Machine-learning estimates, not calculations

zircon-type hafnium silicate, interstitial manganese (Mn_i) diffusion, q = +1 by ML-estimated r2SCAN -> migration barrier 0.68 eV
wurtzite zinc oxide, interstitial fluorine (F_i) diffusion, q = +1 by ML-predicted r2SCAN -> migration barrier 1.36 eV
monoclinic ZrO2 (P21/c), Ca on Zr's site next to P on Zr's site by ML-HSE06 -> binding energy (positive if they attract) (Ca_Zr(-2) + P_Zr(+1) → Ca_Zr–P_Zr(-1)) 0.96 eV
wurtzite aluminum nitride, pair made of a vacancy on the aluminum sublattice and a substitutional tellurium impurity at the nitrogen site by estimated HSE06 -> binding energy (positive if they attract) (Te_N(+1) + v_Al(-1) → Te_N–v_Al(0)) 4.84 eV
baddeleyite-type hafnium oxide, pair made of hydrogen at an interstitial site and a substitutional nickel impurity at the hafnium site by ML-HSE06 (remark: shallow levels aren't counted) -> transition level above valence band (-3/-4) 5.43 eV
zinc blende gallium arsenide, pair made of a vacancy on the gallium sublattice and a substitutional scandium impurity at the gallium site by ML-estimated HSE06 -> binding energy (positive if they attract) (Sc_Ga(0) + v_Ga(-3) → Sc_Ga–v_Ga(-3)) 0.14 eV
beta-Si3N4 (P63/m), S on N's site next to a vacancy of N by ML-estimated HSE06 -> binding energy (positive if they attract) (between neutral defects) 3.32 eV
CuAu-I ordered In0.5Ga0.5As (P-4m2), pair made of a substitutional manganese impurity at the gallium site and a substitutional aluminum impurity at the indium site, alloy with ordered site occupancy by estimated HSE06 (remark: shallow levels aren't counted) -> transition level above valence band (0/-1) 0.16 eV
theta-alumina (C2/m), pair made of beryllium at an interstitial site and a substitutional zinc impurity at the aluminum site by ML-HSE06 -> binding energy (positive if they attract) (between neutral defects) 4.4 eV
diamond cubic silicon, pair made of copper at an interstitial site and chromium at an interstitial site by surrogate HSE06 -> binding energy (positive if they attract) (Cr_i(0) + Cu_i(0) → Cr_i–Cu_i(0)) 0.66 eV
IGZO (P2/m), pair made of a zinc-on-gallium antisite and a substitutional iron impurity at the gallium site, alloy with ordered site occupancy by estimated HSE06 -> binding energy (positive if they attract) (Fe_Ga(0) + Zn_Ga(-1) → Fe_Ga–Zn_Ga(-1)) 0.07 eV
cubic indium oxide, pair made of chromium at an interstitial site and chlorine at an interstitial site by ML-HSE06 -> binding energy (positive if they attract) (Cl_i(+1) + Cr_i(+2) → Cl_i–Cr_i(+3)) -0.35 eV
ordered Hf0.5Zr0.5O2 (Pc), pair made of a substitutional silicon impurity at the hafnium site and a substitutional boron impurity at the zirconium site, alloy with ordered site occupancy by ML-HSE06 (remark: shallow levels aren't counted) -> transition level below conduction band (+2/+1) 4.81 eV
cubic gallium phosphide, pair made of a vacancy on the phosphorus sublattice and a substitutional scandium impurity at the gallium site by ML-estimated HSE06 -> binding energy (positive if they attract) (Sc_Ga(0) + v_P(-3) → Sc_Ga–v_P(-3)) 0.83 eV
alpha-quartz silica (P3_221), pair made of sodium at an interstitial site and a substitutional arsenic impurity at the silicon site by estimated HSE06 -> binding energy (positive if they attract) (between neutral defects) 4.71 eV
cubic indium phosphide (F-43m), pair made of a substitutional hafnium impurity at the indium site and a substitutional aluminum impurity at the indium site by surrogate HSE06 -> binding energy (positive if they attract) (Fermi level at mid-gap) -0.03 eV